Please note that all values here are machine-learned estimates of the indicated method's results, not actual calculations or measurements. Some random noise has been added.

The ML-predicted HSE06 binding energy (drop in energy from two distant neutral defects to one neutral pair) for the Pt_Ge substitutional defect next to Sn substituting for Ge in germanium is about 0.50 eV.
ML-predicted r2SCAN | one Nb atom in an interstitial position sitting between the amorphous La2O3 film and the Ge(001) surface (remark: an idealized interface; a learned potential made the glass) | interfacial dopant segregation energy | -5.2 eV
Question: For a complex of N at an interstitial site and the Mg-on-Ge substitution at nearest-neighbour separation in germanium, what is the pair binding energy (neutral charge states, negative if unbound) in ML-predicted HSE06? Answer: about 1.69 eV.
With the ML-predicted r2SCAN functional, the segregation energy (minimum dopant energy over interface sites minus its energy within the semiconductor) for the Nb_i defect at an interface site in the PtAl2/Si(110) stack (remark: an idealized interface) works out to about -2.6 eV.
We report the ML-predicted HSE06 pairwise binding energy for interstitial Ti and Ru on a host lattice site in adjacent positions in the germanium lattice (remark: all defects neutral) as 2.0 eV.
The ML-predicted r2SCAN prediction for the best-site segregation energy of the Cl interstitial at the boundary between Si(110) and a film of HfN (remark: an idealized interface) is about -3.2 eV.
In the case of substitutional P on the Se site with the O adatom as its nearest neighbour in monolayer MoSe2 (remark: all defects neutral), the defect-defect binding energy from ML-predicted HSE06 is about 2.6 eV.
The pairing energy (isolated neutral defects minus neutral pair, positive if bound) obtained with ML-predicted HSE06 for N occupying one O site next to the Cd-on-Sn substitution in SnO (P4/nmm) is 0.19 eV.
In the case of substitutional C at the Si(001) face beneath a layer of Zr5Ge3 (remark: an idealized interface), the dopant segregation energy (positive if the dopant prefers the semiconductor interior to every interface site) from ML-predicted r2SCAN is about -1.3 eV.
System: the As_Ge substitutional defect at the Ge(001) face beneath a layer of MoSi2 (remark: an idealized interface); functional: ML-predicted r2SCAN; energy of segregation (dopant at the optimal interface site minus dopant in the semiconductor): about -1.36 eV.
The ML-predicted r2SCAN number for the segregation energy (energy change on moving the dopant from inside the semiconductor to its most stable interface site) of a single Zn atom replacing Si where amorphous Y2O3 meets Si(001) (remark: an idealized interface; a learned potential made the glass) is about 0.1 eV.
At the ML-predicted r2SCAN level, the dopant segregation energy for the Ti3Sb/Si(001) heterointerface hosting a substitutional Mg atom (remark: an idealized interface) is -2.7 eV.
Evaluating the pair binding energy (neutral charge states, negative if unbound) for Cr occupying one Mg site and one Sb atom in place of a host Mg atom in adjacent positions in the MgO lattice with ML-predicted HSE06 gives 1.8 eV.
With exchange and correlation described by ML-predicted HSE06, the pair binding strength (energy by which the neutral pair lies below its separate neutral constituents) for one Te atom in place of a host As atom as a nearest neighbour of Br substituting for As in GaAs is 0.3 eV.
Property: binding energy (separated minus paired, all defects neutral); system: the nearest-neighbour configuration of Co occupying one Si site and one S atom in an interstitial position in SiC (P63mc); ML-predicted HSE06 value: about 3.9 eV.
With ML-predicted HSE06, the binding energy (drop in energy from two distant neutral defects to one neutral pair) for Nb occupying one Si site and an interstitial Ag atom on neighbouring sites in Si is 2.6 eV.
